compound & symmetry & case & theory & remark & result \\
\hline
BiAs6 & P63/m & (11-20) surface & ML-r2SCAN & - & surface energy 0.24 J/m2 \\
Ca2SbN3 & C2/m & - & ML-r2SCAN & - & formation energy from the elements -0.71 eV/atom \\
CuFe$_{3}$O$_{13}$V$_{3}$ & C2/m, #12 & - & ML-r2SCAN+U & without LO-TO splitting & top zone-centre optical mode 940 cm-1 \\
amorphous Si$_{0.9}$Lu$_{0.1}$O$_{1.19}$N$_{0.51}$/GaN & - & - & ML-r2SCAN with hybrid band edges & a learned potential made the glass; this method failed a lab check & conduction band offset (Si$_{0.9}$Lu$_{0.1}$O$_{1.19}$N$_{0.51}$ relative to GaN) 3.17 eV \\
(001)-oriented gallium phosphate surface & C2/m, #12 & from the bulk band edges & ML-HSE06 & - & E$_{vac}$ − E$_{VBM}$ 9.45 eV \\
Mn$_{3}$Mo$_{2}$Si & P6$_{3}$/mmc, #194 & neutral V$_{\mathrm{Si}}$ center, Si-rich & ML-r2SCAN & - & ΔE$_{f}$ 3.25 eV \\
C$_{4}$Ge$_{6}$P$_{3}$Pt$_{3}$ & Cm, #8 & - & ML-r2SCAN, quasi-harmonic to first order & - & r²SCAN orientation-averaged coefficient of linear thermal expansion at 300 K 5.6 ppm/K \\
SeSr$_{4}$Te$_{3}$ & P2/c, #13 & - & ML-HSE06 & - & estimated E$_{gap}$ 2.52 eV \\